Approximate values from a learned model for known or invented materials (not first-principles results)

We ran ML-r2SCAN on Al3CrFe10CoNi (Pm) and found that its ratio of absorption cross-section to particle volume for a small sphere suspended in water at wavelengths of 700 to 1350 nm is 4.45 μm²/μm³.

When Ti2Zn2Al (I4/mmm) is calculated with ML-r2SCAN, the ratio of absorption cross-section to particle volume for a small sphere suspended in water at wavelengths of 700 to 1350 nm is 5.10 μm²/μm³.

When Ba4La2Ge3P9Pt12 (P2/m) is calculated with ML-r2SCAN, the ratio of absorption cross-section to particle volume for a small sphere suspended in water at wavelengths of 700 to 1350 nm is 6.85 μm²/μm³.

When Pd4WIn3 (P4/mmm) is calculated with ML-r2SCAN, the ratio of absorption cross-section to particle volume for a small sphere suspended in water at wavelengths of 700 to 1350 nm is 5.48 μm²/μm³.

We ran ML-r2SCAN on WTi4C4 (I4/m) and found that its ratio of absorption cross-section to particle volume for a small sphere suspended in water at wavelengths of 700 to 1350 nm is 5.53 μm²/μm³.

When CaSn8 (I4/mmm) is calculated with ML-r2SCAN, the ratio of absorption cross-section to particle volume for a small sphere suspended in water at wavelengths of 700 to 1350 nm is 1.64 μm²/μm³.

We ran ML-r2SCAN on Zr2Ru3Ga4 (C2/m) and found that its ratio of absorption cross-section to particle volume for a small sphere suspended in water at wavelengths of 700 to 1350 nm is 4.04 μm²/μm³.

We ran ML-r2SCAN on As2In3 (Immm) and found that its ratio of absorption cross-section to particle volume for a small sphere suspended in water at wavelengths of 700 to 1350 nm is 6.79 μm²/μm³.

When MoZr2AgC (P4/mmm) is calculated with ML-r2SCAN, the ratio of absorption cross-section to particle volume for a small sphere suspended in water at wavelengths of 700 to 1350 nm is 5.57 μm²/μm³.

When Sr4AgAl3 (P4/mmm) is calculated with ML-r2SCAN, the ratio of absorption cross-section to particle volume for a small sphere suspended in water at wavelengths of 700 to 1350 nm is 7.50 μm²/μm³.

We ran ML-r2SCAN on ordered CaPd2Ga0.5Al1.5 (P-4m2) and found that its ratio of absorption cross-section to particle volume for a small sphere suspended in water at wavelengths of 700 to 1350 nm is 3.26 μm²/μm³.

We ran ML-r2SCAN on TiNbMn (I4mm) and found that its ratio of absorption cross-section to particle volume for a small sphere suspended in water at wavelengths of 700 to 1350 nm is 3.60 μm²/μm³.

When Mo2Ir2Pd3Rh (P-1) is calculated with ML-r2SCAN, the ratio of absorption cross-section to particle volume for a small sphere suspended in water at wavelengths of 700 to 1350 nm is 2.52 μm²/μm³.

We ran ML-r2SCAN on Bi5Rh2O12 (C2/m) and found that its ratio of absorption cross-section to particle volume for a small sphere suspended in water at wavelengths of 700 to 1350 nm is 8.8 μm²/μm³.

We ran ML-r2SCAN on V5SbSn (P4/mmm) and found that its ratio of absorption cross-section to particle volume for a small sphere suspended in water at wavelengths of 700 to 1350 nm is 3.84 μm²/μm³.

We ran ML-r2SCAN on Ca2CuIn6Sn2 (P4/mmm) and found that its ratio of absorption cross-section to particle volume for a small sphere suspended in water at wavelengths of 700 to 1350 nm is 2.36 μm²/μm³.

When La2Y2NSb2 (I4/mmm) is calculated with ML-r2SCAN+rVV10, the ratio of absorption cross-section to particle volume for a small sphere suspended in water at wavelengths of 700 to 1350 nm is 12.6 μm²/μm³.

When Hf3Au2Zn4 (C2/m) is calculated with ML-r2SCAN, the ratio of absorption cross-section to particle volume for a small sphere suspended in water at wavelengths of 700 to 1350 nm is 5.76 μm²/μm³.

We ran ML-r2SCAN on Pd8SbTe2 (C2/m) and found that its ratio of absorption cross-section to particle volume for a small sphere suspended in water at wavelengths of 700 to 1350 nm is 5.56 μm²/μm³.

When BiU2As2 (I4/mmm) is calculated with ML-r2SCAN, the ratio of absorption cross-section to particle volume for a small sphere suspended in water at wavelengths of 700 to 1350 nm is 5.16 μm²/μm³.

We ran ML-r2SCAN on ThMg34B70 (P6/m) and found that its ratio of absorption cross-section to particle volume for a small sphere suspended in water at wavelengths of 700 to 1350 nm is 8.41 μm²/μm³.

We ran ML-r2SCAN on Sc4HfGa5 (P4/mmm) and found that its ratio of absorption cross-section to particle volume for a small sphere suspended in water at wavelengths of 700 to 1350 nm is 6.20 μm²/μm³.

We ran ML-r2SCAN+rVV10 on TiZrBiSb (P-6m2) and found that its ratio of absorption cross-section to particle volume for a small sphere suspended in water at wavelengths of 700 to 1350 nm is 5.64 μm²/μm³.

When Si2Ir3Pt9Au10 (P21) is calculated with ML-r2SCAN, the ratio of absorption cross-section to particle volume for a small sphere suspended in water at wavelengths of 700 to 1350 nm is 3.56 μm²/μm³.